Estimates from a network trained on simulations for real and hypothetical materials (not first-principles results):

Task: estimate the ML-r²SCAN with HSE06 band edges result for a NbRh3/O-terminated diamond (111) Schottky junction (remark: this method failed a lab check).
Answer: n-type barrier height 3.8 eV

Q: What does ML-r2SCAN give for tetragonal ordered Sc3Ga0.5Al0.5 (P4/mmm)?
A: The estimated bandgap energy is 0.0 eV.

Q: What does ML-r2SCAN give for a neutral Ga vacancy in SrGaGe (P63/mmc) (Ga-rich)?
A: The energy of formation is 0.7 eV.

Q: What does ML-r²SCAN with HSE06 band edges give for interstitial H in Ca2SnSiP4 (I-4) (in the growth that favours it most) (remark: further charges may be stable)?
A: The midgap formation energy is 1.3 eV.

Task: estimate the ML-r2SCAN result for crystalline W3HfC4 on amorphous HfO2 (remark: a learned potential made the glass; this method failed a lab check).
Answer: effective work function (EWF) 4.0 eV

Task: estimate the ML-HSE06 result for non-crystalline GaAsSe (atomic ratio Ga:As:Se = 25:14:61) (remark: a learned potential made the glass).
Answer: estimated energy gap excluding band tails 2.1 eV

Q: What does ML-r²SCAN+rVV10 give for hexagonal Sr2BiO4 (P63/mmc)?
A: The bulk modulus is 101 GPa.

Q: What does ML-r2SCAN give for Hf2ScNb6Fe27 (C2/m)?
A: The rigidity modulus is 88 GPa.

Task: estimate the ML-r2SCAN result for orthorhombic LuZr2Al3 (Immm).
Answer: rigidity modulus 59 GPa

Q: What does ML-r²SCAN+rVV10 give for W (110)/IrO2 (110) (rutile structure) (remark: this method failed a lab check)?
A: The work of separation W_sep is 4.1 J m-2.

Q: What does an ML model of a learned potential give for non-crystalline Si–Al–Ti–O (24.1 at.% Si, 9.8 at.% Al, 1 at.% Ti and 65 at.% O)?
A: The mass density (ρ) is 2.3 g cm⁻³.

Q: What does ML-r²SCAN+rVV10 give for tetragonal ordered Hg0.25Cd0.75Te (I-42m)?
A: The bulk modulus is 42 GPa.

Q: What does ML-r²SCAN+D3 give for non-crystalline GeSiTeSe (atomic ratio Ge:Si:Te:Se = 51:8:25:16) (remark: a learned potential made the glass)?
A: The estimated energy gap excluding band tails is 1.2 eV.

Q: What does ML-r2SCAN give for hexagonal ScSiAs (P-62m)?
A: The plasma energy is 3.9 eV.

Q: What does ML-r²SCAN+rVV10 with HSE06 band edges give for P63/mmc Hf2Ga3(10-12) on Pmc21 ScAlN2(010) [wurtzite (10-10)] (remark: this method failed a lab check)?
A: The n-type barrier height is 1.7 eV.

Q: What does ML-r²SCAN with HSE06 band edges give for a TiPdGe/GaN (000-1) Schottky junction (remark: this method failed a lab check)?
A: The n-type barrier height is 0.8 eV.

Q: What does ML-r2SCAN give for Ca7Y14ZrAg14O37 (R-3m)?
A: The valence-band hole effective mass is 2.9 m₀.

Q: What does ML-r2SCAN give for the interface between crystalline Ti3ZrN4 and a-HfO2 (remark: a learned potential made the glass)?
A: The work of separation with slabs frozen at the interface geometry is 1.9 J m-2.

Task: estimate the ML-r2SCAN result for tetragonal Ca3Al6Ga6Ge2 (I-4).
Answer: E_form -0.3 eV/atom

Task: estimate the ML-r2SCAN result for triclinic BiIn7O3F13 (P-1).
Answer: r2SCAN high-frequency relative permittivity 3.8

Q: What does ML-r2SCAN give for a monoclinic SrBa5O6(10-1) slab (C2/m) (from the bulk band edges)?
A: The valence band maximum below the vacuum level is 3.3 eV.

Q: What does ML-r²SCAN with HSE06's shift give for amorphous Ti56Bi15Si15Nb14 oxide (remark: a learned potential made the glass; this method failed a lab check)?
A: The estimated E_Tauc is 4.0 eV.

Task: estimate the ML-r²SCAN with HSE06 band edges result for C on P's site in CoP4 (P-1) (remark: further charges may be stable).
Answer: (0/-) level relative to the valence band maximum 0.3 eV

Task: estimate the ML-r²SCAN+U result for tetragonal MoTeO4 (I41md) (remark: without LO-TO splitting).
Answer: highest Γ-point phonon frequency 809 cm^-1